Surrogate-model predictions

- α-quartz silicon(IV) oxide [P3_221], Ga_i diffusion, q=+3: surrogate hybrid DFT (HSE06) migration barrier 0.19 eV
- diamond (carbon), Ga_C-N_C: ML-hybrid DFT (HSE06) binding energy (positive if they attract) (Ga_C(-1) + N_C(-1) → Ga_C–N_C(-2)) 1.02 eV
- monoclinic hafnium(IV) oxide [P2_1/c], B_Hf-Ni_i: ML-predicted hybrid DFT (HSE06) (remark: shallow levels aren't counted) transition level above valence band (0/-1) 3.51 eV
- 4H-SiC [P63mc], S on C's site next to interstitial Cu: estimated hybrid DFT (HSE06) (remark: shallow levels aren't counted) transition level above valence band (+1/0) 2.92 eV
- zinc-blende indium monophosphide [F-43m], Si_In-F_i: estimated hybrid DFT (HSE06) binding energy (positive if they attract) (Si_In(+1) + F_i(-1) → Si_In–F_i(0)) 0.5 eV
- cubic yttrium sesquioxide, Se_O-Be_i: ML-hybrid DFT (HSE06) (remark: shallow levels aren't counted) transition level above valence band (-1/-2) 5.63 eV
- A-type lanthanum sesquioxide, Ni_La-K_i: ML-estimated hybrid DFT (HSE06) (remark: shallow levels aren't counted) transition level above valence band (+2/+1) 0.71 eV
- indium gallium zinc oxide [P2/m], Hf_Zn-P_Zn, an ordered alloy: ML-predicted hybrid DFT (HSE06) binding energy (positive if they attract) (Hf_Zn(+2) + P_Zn(+1) → Hf_Zn–P_Zn(+3)) -0.23 eV
- disilicon dinitride oxide [Cmc2_1], Mg_Si-V_N: ML-hybrid DFT (HSE06) binding energy (positive if they attract) (between neutral defects) 4.66 eV
- Cu2O [Pn-3m], vacancy of O next to interstitial N: ML-hybrid DFT (HSE06) (remark: shallow levels aren't counted) transition level below conduction band (+2/+1) 1.74 eV
- hafnium zirconate [Pc], Sr_Hf-W_Hf, an ordered alloy: estimated hybrid DFT (HSE06) (remark: shallow levels aren't counted) transition level above valence band (0/-1) 3.45 eV
- monoclinic zirconium(IV) oxide [P2_1/c], V_Zr-mediated B_Zr diffusion, q=-5: ML-estimated hybrid DFT (HSE06) migration barrier 2.55 eV